ML estimates for materials that may not exist (not simulated directly):

Q: What does ML-r2SCAN+rVV10 give for Sr0.25Sb0.51Se0.24 glass (remark: a learned potential made the glass)?
A: The material density is 5.39 g/cm^3.

Task: estimate the ML-r2SCAN+rVV10 with HSE06 band edges result for the O_i defect in LiAsO4 (C2/m) (remark: further charges may be stable).
Answer: (1+/0) defect level above the top of the valence band 1.71 eV

Q: What does ML-DFT (r2SCAN) give for a (100)-oriented K2GeSe3 surface (P21/c)?
A: The ionization potential (IP) is 4.57 eV.

Q: What does ML-DFT (r2SCAN) give for In2Sr3Se2 (Pbcm)?
A: The Drude plasma energy ħΩ_p is 1.37 eV.